Machine-learning estimates, not calculations

With ML-predicted r2SCAN+rVV10, we obtain for the tetragonal Sn(100)/orthorhombic MgB₇(010) interface (remark: this method failed a lab check: work of separation) a work of separation of 2.08 J/m^2. With ML-predicted r2SCAN+rVV10, we obtain for Fd-3m LaRu2(111) on Fm-3m CoSi2(111) a work of separation of 3.09 J/m^2. Calculations on the Na₂O(110) (antifluorite structure)/Ni(001) interface with ML-predicted r2SCAN+rVV10 (remark: this method failed a lab check: a work of adhesion's change between two substrates) yield a work of separation of 1.41 J/m^2. Calculations on the hexagonal MoSe₂(0001)/cubic GeTe(111) interface with ML-predicted r2SCAN+rVV10 yield a work of separation of 0.32 J/m^2. Calculations on the hexagonal NbSi₂(0001)/cubic SrMg(110) interface with ML-predicted r2SCAN+rVV10 yield a work of separation of 1.97 J/m^2. With ML-predicted r2SCAN+rVV10, we obtain for Cmcm Fe3Al2Si4(010) on Fm-3m Ni(110) a work of separation of 4.82 J/m^2. Calculations on Im-3m W(110) on Pm-3m KMgF3(110) with ML-predicted r2SCAN+rVV10 (remark: this method failed a lab check: work of separation) yield a work of separation of 0.7 J/m^2. Calculations on the bcc Ra(110)/β-W(100) interface with ML-predicted r2SCAN+rVV10 yield a work of separation of 1.95 J/m^2. Calculations on the orthorhombic Rb₂Se₃(010)/monoclinic Sr₂B₂O₅(001) interface with ML-predicted r2SCAN+rVV10 yield a work of separation of 0.49 J/m^2. Calculations on the cubic AlAs(111)A/cubic InP(111)B interface with ML-predicted r2SCAN+rVV10 yield a work of separation of 2.44 J/m^2. With ML-predicted r2SCAN+rVV10, we obtain for Pnma TiSi(210) on Fm-3m TbTe(100) a work of separation of 1.19 J/m^2. Calculations on the 6H SiC(0001)B/rhombohedral B₆As(01-12) interface with ML-predicted r2SCAN+rVV10 yield a work of separation of 4.2 J/m^2. Calculations on the orthorhombic K₂PtS₂(001)/c-BN(100) interface with ML-predicted r2SCAN+rVV10 yield a work of separation of 0.89 J/m^2. With ML-predicted r2SCAN+rVV10, we obtain for P42/n Zr3Si(100) on Fd-3m Si(100) (remark: this method failed a lab check: work of separation) a work of separation of 3.66 J/m^2. With ML-predicted r2SCAN+rVV10, we obtain for the palmierite-type Sr₃V₂O₈(01-12)/monoclinic HfZrO₄(001) [ferroelectric hafnia (100)] interface a work of separation of 1.14 J/m^2. Calculations on the hexagonal Ni₃N(10-11)/hexagonal Ru(0001) interface with ML-predicted r2SCAN+rVV10 yield a work of separation of 4.31 J/m^2. Calculations on Im-3m Cs(110) on Fm-3m ZrO2(110) with ML-predicted r2SCAN+rVV10 (remark: this method failed a lab check: work of separation) yield a work of separation of 0.53 J/m^2. With ML-predicted r2SCAN+rVV10, we obtain for the cubic LaZn(100)/cubic NdSe(100) interface a work of separation of 1.32 J/m^2. With ML-predicted r2SCAN+rVV10, we obtain for Im-3m Ta(110) on I4/mmm TiAl3(101) a work of separation of 3.81 J/m^2. With ML-predicted r2SCAN+rVV10, we obtain for the cubic LuRh₂(100)/cubic LaRu₂(100) interface a work of separation of 4.33 J/m^2. With ML-predicted r2SCAN+rVV10, we obtain for the orthorhombic Mo₂C(010)/C15 YNi₂(110) interface a work of separation of 4.3 J/m^2. With ML-predicted r2SCAN+rVV10, we obtain for P-6m2 MoP(0001) on Cmce CoGe2(201) a work of separation of 4.35 J/m^2. With ML-predicted r2SCAN+rVV10, we obtain for the tetragonal NbAs(103)/orthorhombic Pd₇Se₄(010) interface a work of separation of 1.96 J/m^2. Calculations on P4132 Mo3Al2C(110) on Fm-3m LaH2(110) with ML-predicted r2SCAN+rVV10 yield a work of separation of 2.11 J/m^2. Calculations on the antiperovskite Ti₃AlN(110)/orthorhombic CrB(010) interface with ML-predicted r2SCAN+rVV10 yield a work of separation of 5.76 J/m^2. Calculations on the γ′-Cu₃Al(001)/SiO₂(101) (P4₁2₁2) interface with ML-predicted r2SCAN+rVV10 (remark: this method failed a lab check: work of separation) yield a work of separation of 2.1 J/m^2. With ML-predicted r2SCAN+rVV10, we obtain for the wurtzite-derived Zn₂PN₃(100)/orthorhombic LaFeO₃(110) interface a work of separation of 1.54 J/m^2. With ML-predicted r2SCAN+rVV10, we obtain for P63/mmc Ti2AlC(0001) on P63/m Si3N4(10-10) (remark: this method failed a lab check: work of separation) a work of separation of 4.21 J/m^2. With ML-predicted r2SCAN+rVV10, we obtain for the tetragonal Fe₂B(001)/trigonal Ti₂O(0001) interface a work of separation of 5.77 J/m^2. With ML-predicted r2SCAN+rVV10, we obtain for the emplectite BiCuS₂(001)/monoclinic Sb₂AsS₂(20-1) interface a work of separation of 0.35 J/m^2. Calculations on the L12 Ni₃Si(100)/orthorhombic SrRuO₃(010) interface with ML-predicted r2SCAN+rVV10 yield a work of separation of 3.63 J/m^2. Calculations on the HfSi₂(111) (C49 structure)/V(110) interface with ML-predicted r2SCAN+rVV10 (remark: this method has passed no lab check, and failed one on pairs that react) yield a work of separation of 4.55 J/m^2.